Estimates, from a fitted model

The room-temperature ML-estimated bulk modulus for RbFeAgF4 is approximately 70 GPa.

The room-temperature ML-estimated bulk modulus for Fe<sub>3</sub>GdB<sub>2</sub> is approximately 150 GPa.

The room-temperature ML-estimated bulk modulus for Na<sub>14</sub>WMn<sub>3</sub>S<sub>2</sub>O<sub>14</sub> (space group C2/m) is approximately 41.3 GPa.

The room-temperature ML-estimated bulk modulus for Pd<sub>2.696</sub>Au<sub>0.224</sub>Cd<sub>0.224</sub>Sn<sub>0.856</sub> is approximately 149 GPa.